# Output of a DFT surrogate for possibly hypothetical materials

[ML-r2SCAN meta-GGA] Mg₄Ni₉P₁₂Ir₅F₆ (space group P6₃/mmc): G = 58 GPa
[ML-r²SCAN+rVV10] Mo₆H₁₂MnN₈S₂ (space group C2/c): G = 35.3 GPa
[ML-r2SCAN meta-GGA] Cd₂BiPdO₆ (space group P2₁/c): G = 53 GPa
[ML-r²SCAN+rVV10] C7H5CuN4S (space group P21/c): G = 6.9 GPa
[ML-r2SCAN meta-GGA] Cs3Pu3SbS8 (space group R-3m): G = 19.1 GPa
[ML-r2SCAN meta-GGA] LiFe₆P₄ (space group P6̄m2): G = 82 GPa
[ML-r²SCAN+rVV10] SrGe₂Ga (space group I4/m): G = 31.0 GPa
[ML-r2SCAN meta-GGA] Ni2RhPt3 (space group P4/mmm): G = 108 GPa
[ML-r2SCAN meta-GGA] Ru₂MoGa (space group P4/mmm): G = 118 GPa
[ML-r2SCAN meta-GGA] ZnAl₂Se₂S₂ (space group F4̄3m): G = 43.4 GPa
[ML-r2SCAN meta-GGA] YAuZn2 (space group Cmcm): G = 32.2 GPa
[ML-r2SCAN meta-GGA] Ca₂PbGaTe₄ (space group P4/mmm): G = 22.4 GPa